ML-HSE06 gives SmK3Sb2 (Ibam) (remark: 4f levels left out) an estimated band-gap energy of 1.67 eV. ML-r2SCAN+rVV10 predicts that fcc Ag(110) on top of rhombohedral InGaZnO4(11-20) (remark: this method failed a lab check) has a work per unit area to separate the interface into two free surfaces of 1.15 J m-2.